Machine-learning estimates, not calculations

compound  symmetry  case  functional  result
α-Al2O3  -  nearest-neighbor pair of a N interstitial and a C atom occupying an O site  surrogate HSE06  energy lowering upon pairing, C_O(+1) + N_i(0) → C_O–N_i(+1) 3.84 eV
crystalline InGaZnO4, with Ga and Zn ordered in rows  -  complex of Lu in place of one In atom and Y on the Ga site  ML-estimated HSE06  binding energy for E_F pinned at the conduction band's bottom 0.06 eV
monoclinic HfO2  P21/c  C_Hf-Ca_Hf pair  surrogate HSE06  association energy for C_Hf(+2) + Ca_Hf(0) → C_Hf–Ca_Hf(+2) 1.58 eV
β-Si3N4  -  vacancy on the Si sublattice paired with the Y_Si substitutional defect at nearest-neighbour distance  estimated HSE06  binding energy (Fermi level at the conduction band's bottom) -0.86 eV
zinc-blende ZnTe  -  Sb substituting for Zn with the Te monovacancy as its nearest neighbour  estimated HSE06  binding energy, neutral complex from neutral partners 1.06 eV
zinc-blende GaAs  -  Al in place of one Ga atom paired with a Cr interstitial  ML-HSE06  binding energy of the pair in charge state 0 0.12 eV
monoclinic ZrO2  P21/c  Cl replacing an O atom next to W on the Zr site  ML-predicted HSE06  binding energy (positive if they attract) (Cl_O(+1) + W_Zr(-1) → Cl_O–W_Zr(0)) 0.8 eV
rutile SnO2  -  iodine substituting for oxygen next to lanthanum in place of one tin atom  surrogate HSE06  charge-conserving binding energy for I_O(+1) + La_Sn(-1) → I_O–La_Sn(0) 0.86 eV
3C-SiC  -  1NN complex of substitutional Zn on the C site with Mg on the Si sublattice  surrogate HSE06  pair binding energy for a Fermi level at the conduction band's bottom -0.98 eV